# Values estimated by a neural network for known or invented materials

Calculations on a CaSnO3/YScO3 heterostructure, coherently strained to (001)-oriented CaZr0.25Hf0.75O3 with an ML model of a dielectric-dependent hybrid with spin–orbit coupling (remark: this method failed a lab check) yield a valence band offset E_v(CaSnO3) − E_v(YScO3) of -0.94 eV.
With an ML model of a dielectric-dependent hybrid with spin–orbit coupling, we obtain for SrHfO3/Ba0.5Pb0.5Hf0.75Ge0.25O3 on KTaO3(001) (remark: this method failed a lab check) a valence band offset E_v(SrHfO3) − E_v(Ba0.5Pb0.5Hf0.75Ge0.25O3) of -0.94 eV.
With an ML model of a dielectric-dependent hybrid with spin–orbit coupling, we obtain for a β-In0.25Ga1.75O3/β-AlGaO3 heterostructure, coherently strained to (−201)-oriented β-Al1.5Ga0.5O3 (remark: this method failed a lab check) a valence band offset E_v(β-In0.25Ga1.75O3) − E_v(β-AlGaO3) of 0.41 eV.
With an ML model of a dielectric-dependent hybrid with spin–orbit coupling, we obtain for a β-Al0.75In0.5Ga0.75O3/β-AlGaO3 heterostructure, coherently strained to (010)-oriented β-In0.25Ga1.75O3 (remark: this method failed a lab check) a valence band offset E_v(β-Al0.75In0.5Ga0.75O3) − E_v(β-AlGaO3) of 0.01 eV.
With an ML model of a dielectric-dependent hybrid with spin–orbit coupling, we obtain for a PbHf0.25Sn0.75O3/YLuO3 heterostructure, coherently strained to (001)-oriented Ca0.5Pb0.5HfO3 (remark: this method failed a lab check) a valence band offset E_v(PbHf0.25Sn0.75O3) − E_v(YLuO3) of 0.01 eV.
With an ML model of a dielectric-dependent hybrid with spin–orbit coupling, we obtain for KNbO3/AgNbO3 on SrTiO3(001) (remark: this method failed a lab check) a valence band offset E_v(KNbO3) − E_v(AgNbO3) of -0.87 eV.
Calculations on a β-Ga2O3/β-Al0.75In0.5Ga0.75O3 heterostructure, coherently strained to (001)-oriented β-Al2O3 with an ML model of a dielectric-dependent hybrid with spin–orbit coupling (remark: this method failed a lab check) yield a valence band offset E_v(β-Ga2O3) − E_v(β-Al0.75In0.5Ga0.75O3) of -0.22 eV.
With an ML model of a dielectric-dependent hybrid with spin–orbit coupling, we obtain for a NaTa0.25Sb0.75O3/BiSc0.25In0.75O3 heterostructure, coherently strained to (001)-oriented BaHf0.25Zr0.75O3 (remark: this method failed a lab check) a valence band offset E_v(NaTa0.25Sb0.75O3) − E_v(BiSc0.25In0.75O3) of -0.83 eV.
With an ML model of a dielectric-dependent hybrid with spin–orbit coupling, we obtain for a β-Al1.5In0.25Ga0.25O3/β-Al0.25In0.5Ga1.25O3 heterostructure, coherently strained to (−201)-oriented β-AlGaO3 (remark: this method failed a lab check) a valence band offset E_v(β-Al1.5In0.25Ga0.25O3) − E_v(β-Al0.25In0.5Ga1.25O3) of -0.59 eV.
With an ML model of a dielectric-dependent hybrid with spin–orbit coupling, we obtain for an Y0.5Bi0.5LuO3/Ba0.5Ca0.5HfO3 heterostructure, coherently strained to (001)-oriented SrZrO3 (remark: this method failed a lab check) a valence band offset E_v(Y0.5Bi0.5LuO3) − E_v(Ba0.5Ca0.5HfO3) of 1.45 eV.
Calculations on a La0.5Y0.5ScO3/PbHf0.5Ti0.5O3 heterostructure, coherently strained to (001)-oriented KNbO3 with an ML model of a dielectric-dependent hybrid with spin–orbit coupling (remark: this method failed a lab check) yield a valence band offset E_v(La0.5Y0.5ScO3) − E_v(PbHf0.5Ti0.5O3) of -0.99 eV.
Calculations on a K0.5Na0.5TaO3/Ba0.5Ca0.5SnO3 heterostructure, coherently strained to (001)-oriented KNbO3 with an ML model of a dielectric-dependent hybrid with spin–orbit coupling (remark: this method failed a lab check) yield a valence band offset E_v(K0.5Na0.5TaO3) − E_v(Ba0.5Ca0.5SnO3) of 0.48 eV.